Estimates for ideal, clean interfaces

P63/mmc CrSb(10-10) on P63/mmc Tl(10-10) by ML-r2SCAN+rVV10 → work of separation 1 J/m²
P42/mnm RuO2(100) on P-6m2 WC(10-10) by ML-r2SCAN+rVV10 → work of separation 2.38 J/m²
F4̄3m ScNiBi (110) with a P6₃/mmc Zn (0001) overlayer by ML-r2SCAN+rVV10 (remark: this method failed a lab check: work of separation) → work of separation 1.54 J/m²
Fm-3m Co2MnGa(110) on Fd-3m La2Zr2O7(110) by ML-r2SCAN+rVV10 (remark: this method failed a lab check: work of separation) → work of separation 1.13 J/m²
P3̄1m InSiTe₃ (0001) with an I4/m Ta₄N₅ (100) overlayer by ML-r2SCAN+rVV10 (remark: this method failed a lab check: work of separation) → work of separation 1.33 J/m²
Pm3̄m PrCd (100) with a P6̄2m TaN (101̄1) overlayer by ML-r2SCAN+rVV10 → work of separation 2.8 J/m²
C2/c BiVO₄ (111̄) with a Pmc2₁ AlGaN₂ (010) [wurtzite (10-10)] overlayer by ML-r2SCAN+rVV10 → work of separation 1.07 J/m²
Re (0001) deposited on ZnTiO₃ (101̄4) by ML-r2SCAN+rVV10 (remark: this method failed a lab check: a work of adhesion's change between two substrates) → work of separation 1.75 J/m²
Fd3̄m Ge (100) with a P6₃/mmc Ru₂B₃ (101̄2) overlayer by ML-r2SCAN+rVV10 (remark: this method failed a lab check: work of separation) → work of separation 2.61 J/m²
Pnnm InS (010) with a Pmn2₁ Cu₂CdSiSe₄ (010) overlayer by ML-r2SCAN+rVV10 → work of separation 0.34 J/m²
Fm3̄m Co₂FeSi (111) with a P6̄m2 NbN (101̄1) overlayer by ML-r2SCAN+rVV10 → work of separation 4.24 J/m²
Pm3̄m ScF₃ (110) with a C2/m Nb₂Se (100) overlayer by ML-r2SCAN+rVV10 (remark: this method failed a lab check: work of separation) → work of separation 0.6 J/m²
Pm-3m TmTl(111) on P-3m1 CaMg2N2(0001) by ML-r2SCAN+rVV10 (remark: this method failed a lab check: work of separation) → work of separation 1.29 J/m²
Pm3̄m KHgF₃ (110) with a R3̄m Ca₂PI (101̄4) overlayer by ML-r2SCAN+rVV10 → work of separation 1.51 J/m²
F4̄3m SiC (110) with a Pm3̄m YZn (110) overlayer by ML-r2SCAN+rVV10 (remark: this method failed a lab check: work of separation) → work of separation 3.06 J/m²
Fm3̄m Al (100) with a Fm3̄m Rh (110) overlayer by ML-r2SCAN+rVV10 → work of separation 4.86 J/m²
C2/m Hf₂Te (001) with a P3̄m1 Sb₂Te (0001) overlayer by ML-r2SCAN+rVV10 → work of separation 0.65 J/m²
P3̄m1 TiTe₂ (0001) with a Pm3̄m YPd₃ (111) overlayer by ML-r2SCAN+rVV10 → work of separation 1.48 J/m²
Fm3̄m K₂Se (111) with a Pm3̄m TbHg (111) overlayer by ML-r2SCAN+rVV10 (remark: this method failed a lab check: work of separation) → work of separation 0.88 J/m²
F4̄3m CdS (110) with a Pm3̄m ScPd₃ (100) overlayer by ML-r2SCAN+rVV10 (remark: this method failed a lab check: work of separation) → work of separation 1.85 J/m²
I4/mcm Ta₂Si (112) with a R3̄c Ni₃C (011̄2) overlayer by ML-r2SCAN+rVV10 → work of separation 5.45 J/m²
R3̄m RbPrSe₂ (101̄1) with an I4̄2d AgAlSe₂ (110) overlayer by ML-r2SCAN+rVV10 → work of separation 0.49 J/m²
P6/mmm LaCu₂ (0001) with a Cmce Ga (111) overlayer by ML-r2SCAN+rVV10 → work of separation 2.45 J/m²
Ibam V₆Si₅ (110) with a P4/mmm FePt (101) overlayer by ML-r2SCAN+rVV10 → work of separation 4.09 J/m²
Pnnm PtGe2(101) on Imma Ca3GeO(121) by ML-r2SCAN+rVV10 (remark: this method failed a lab check: work of separation) → work of separation 1.55 J/m²
R3̄m KHoS₂ (0001) with an I4/mcm Hf₂Si (211) overlayer by ML-r2SCAN+rVV10 (remark: this method failed a lab check: work of separation) → work of separation 0.32 J/m²
P3̄m1 ZrSe₂ (0001) with a Fm3̄m Co₂FeAl (111) overlayer by ML-r2SCAN+rVV10 (remark: this method failed a lab check: work of separation) → work of separation 1.81 J/m²
R3̄ SbI₃ (011̄2) with a P6₃/mmc CrSb (0001) overlayer by ML-r2SCAN+rVV10 (remark: this method failed a lab check: work of separation) → work of separation 1.71 J/m²
P6̄m2 TaN (101̄1) with a Pm3̄m TbMg (100) overlayer by ML-r2SCAN+rVV10 → work of separation 3.51 J/m²
Mg (0001) deposited on V-ended VB₂ (0001) by ML-r2SCAN+rVV10 (remark: this method has passed no lab check, and failed one on pairs that react) → work of separation 2.87 J/m²
P-6m2 TaN(10-10) on Pnnm NiSb2(101) by ML-r2SCAN+rVV10 → work of separation 0.85 J/m²
Re (0001) deposited on Y₂Si₂O₇ (110) by ML-r2SCAN+rVV10 (remark: this method failed a lab check: a work of adhesion's change between two substrates) → work of separation 1.22 J/m²